Machine-learning estimates, not calculations

beta-SiC, (Ga_C + Be_Si) complex by ML-predicted HSE06 -> E_b for Fermi energy at mid-gap (> 0 is attractive) 2.18 eV
GeO2 (P3121, no. 152), B diffusing interstitially, α-quartz, charge state +3 by ML-estimated r²SCAN -> migration barrier 0.85 eV
diamond cubic Si (Fd-3m, no. 227), (Co_i + Mn_Si) complex by estimated HSE06 (remark: shallow levels aren't counted) -> (+/0) defect level above the top of the valence band 0.5 eV
monoclinic HfO2 (P21/c), Ag on Hf's site next to S on O's site by estimated HSE06 -> E_b for Ag_Hf³⁻ + S_O⁰ ⇌ (Ag_Hf-S_O)³⁻ (> 0 is attractive) 1.11 eV
MgO (Fm-3m, no. 225), (Fe_i + Ge_Mg) complex by estimated HSE06 -> E_b for Ge_Mg²⁻ + Fe_i⁰ ⇌ (Ge_Mg-Fe_i)²⁻ (> 0 is attractive) 1.25 eV
zinc-blende GaP (F-43m), Be on Ga's site next to O on P's site by ML-predicted HSE06 -> E_b for Fermi energy at the conduction band edge (> 0 is attractive) 0.02 eV
wurtzite BeO (P63mc), B on Be's site next to Ca on Be's site by surrogate HSE06 (remark: shallow levels aren't counted) -> (2+/+) defect level above the top of the valence band 0.05 eV
Si3N4 (P63/m, no. 176), N-vacancy-assisted migration of N-site C, β-phase, charge state +2 by surrogate r²SCAN -> migration barrier 3.91 eV
zinc blende InP, (Zr_In + B_In) complex by surrogate HSE06 -> E_b for Fermi energy at the conduction band edge (> 0 is attractive) -0.02 eV
CdTe (F-43m, no. 216), Co diffusing interstitially, zinc-blende, charge state +3 by surrogate HSE06 -> migration barrier 0.8 eV
m-ZrO2, (H_i + In_Zr) complex by ML-predicted HSE06 (remark: shallow levels aren't counted) -> (+/0) defect level above the top of the valence band 0.38 eV
ZnSe (F-43m, no. 216), Zn-vacancy-assisted migration of Zn-site Si, zinc-blende, charge state -2 by surrogate r²SCAN -> migration barrier 1.7 eV
HfZrO4 (Pc, no. 7), (Na_Hf + F_O) complex, atomically ordered alloy by ML-predicted HSE06 -> E_b for F_O⁺ + Na_Hf⁻ ⇌ (F_O-Na_Hf)⁰ (> 0 is attractive) 0.89 eV
A-La2O3, (N_i + Cr_i) complex by ML-HSE06 (remark: shallow levels aren't counted) -> (3+/2+) defect level below the bottom of the conduction band 3.12 eV
wurtzite GaN, (V_N + F_N) complex by ML-estimated HSE06 -> E_b for F_N⁰ + V_N⁰ ⇌ (F_N-V_N)⁰ (> 0 is attractive) 0.84 eV
ceria (CeO2), (Be_i + Cd_Ce) complex by ML-estimated HSE06 -> E_b for neutral pair from neutral constituents (> 0 is attractive) 5.8 eV
Al (Fm-3m, no. 225), Al-vacancy-assisted migration of Al-site Ga, fcc by ML-r²SCAN -> migration barrier 0.77 eV
bixbyite In2O3 (Ia-3), Ga on In's site next to Li on In's site by ML-estimated HSE06 (remark: shallow levels aren't counted) -> (+/0) defect level above the top of the valence band 0.72 eV
TiO2 (I41/amd, no. 141), Fe diffusing interstitially, anatase, charge state 0 by estimated r²SCAN -> migration barrier 0.66 eV
alpha-quartz SiO2 (P3221), Y on Si's site next to interstitial Li by ML-estimated HSE06 -> E_b for Y_Si⁻ + Li_i⁻ ⇌ (Y_Si-Li_i)²⁻ (> 0 is attractive) 0.16 eV
sapphire (Al2O3), (Re_Al + Li_Al) complex by estimated HSE06 (remark: shallow levels aren't counted) -> (0/−) defect level above the top of the valence band 3.84 eV
wurtzite AlN (P63mc, no. 186), (Mn_Al + Mg_Al) complex by ML-HSE06 -> E_b for Fermi energy at the valence band edge (> 0 is attractive) 0.43 eV
sinoite (Si2N2O), (V_N + Ga_O) complex by ML-estimated HSE06 -> E_b for Fermi energy at the conduction band edge (> 0 is attractive) -0.65 eV
tetragonal rutile SnO2, (Sr_Sn + Sc_Sn) complex by ML-estimated HSE06 (remark: shallow levels aren't counted) -> (2−/3−) defect level above the top of the valence band 2.14 eV